Surrogate-model predictions for known or invented materials.

HfCuPdRh in I-4m2 | ML-r2SCAN | CIE 1976 lightness: 77.1
rhombohedral Y₂PdAl₆Ge₄ in R3̄m | ML-r2SCAN | CIE 1976 lightness: 75.9
hexagonal BaAuCd in P6̄2m | ML-r2SCAN | CIE 1976 lightness: 79.3
orthorhombic AlPd₄Ge in Cmmm | ML-r2SCAN | CIE 1976 lightness: 78.5
LaGa in Pm-3m | ML-r2SCAN | CIE 1976 lightness: 83.5
hexagonal Y₃Ga₃RhP₂ in P6̄2m | ML-r2SCAN | CIE 1976 lightness: 73.9
La3Y3B2H2Rh2 in C2/m | ML-r2SCAN | CIE 1976 lightness: 74.7
Zr4InGe7 in P63mc | ML-r2SCAN | CIE 1976 lightness: 79.8
monoclinic Y₂SAu in P2₁/m | ML-r2SCAN | CIE 1976 lightness: 72.9
orthorhombic CaYGa₄ in Cmm2 | ML-r2SCAN | CIE 1976 lightness: 76.8
orthorhombic BaSc₃Mg₅ in Cmcm | ML-r2SCAN | CIE 1976 lightness: 80.1
Mo3Al2Ge4 in P1 | ML-r2SCAN | CIE 1976 lightness: 75.2
tetragonal Hf₄Mg₆Sc₉In₃Ru₂Pt₃ in P4mm | ML-r2SCAN | CIE 1976 lightness: 78.3
monoclinic Zr₄Fe₃CoP₃ in Pm | ML-r²SCAN+rVV10 | CIE 1976 lightness: 76.4
ScZnY4 in Cmmm | ML-r2SCAN | CIE 1976 lightness: 76.7
tetragonal Ti₂RhPd in P4/mmm | ML-r2SCAN | CIE 1976 lightness: 76.1
cubic Ba₅Zn₂Al₅ in Pm3̄ | ML-r2SCAN | CIE 1976 lightness: 77.5
BaSnBi in Immm | ML-r²SCAN+rVV10 | CIE 1976 lightness: 72.3
tetragonal ZrRuMnF in P4/nmm | ML-r2SCAN | CIE 1976 lightness: 76.3
tetragonal Hf₂Zr₂PtCu in P4/mmm | ML-r2SCAN | CIE 1976 lightness: 80.9
trigonal La₅Mg₈Cu₂Au₃O₄ in P3 | ML-r2SCAN | CIE 1976 lightness: 78.7
cubic Ca₉ScZn₂In₂Ga in F4̄3m | ML-r2SCAN | CIE 1976 lightness: 81.0
orthorhombic Ru₂TiAl in Cmm2 | ML-r2SCAN | CIE 1976 lightness: 77.5
Ca16Mg24Cd2In3S10 in P4/mmm | ML-r2SCAN | CIE 1976 lightness: 78.8
hexagonal Sr₄Zn₃Cu₃Au₂ in P6̄2m | ML-r2SCAN | CIE 1976 lightness: 82.5
tetragonal La₈V₉Bi₃C₈ in P422 | ML-r2SCAN | CIE 1976 lightness: 72.8
Cd2GaFe2Bi5As in Cm | ML-r2SCAN | CIE 1976 lightness: 81.2
cubic Nb₃Ni₄As₄ in F4̄3m | ML-r2SCAN | CIE 1976 lightness: 75.7
La6Zn5Rh in C2/m | ML-r2SCAN | CIE 1976 lightness: 81.9
orthorhombic CuSbSe in Pmn2₁ | ML-r2SCAN | CIE 1976 lightness: 77.5
rhombohedral YCuAu₄Zn₂ in R3̄m | ML-r2SCAN | CIE 1976 lightness: 87.3
orthorhombic SrAuCuAl₅ in Imm2 | ML-r2SCAN | CIE 1976 lightness: 82.7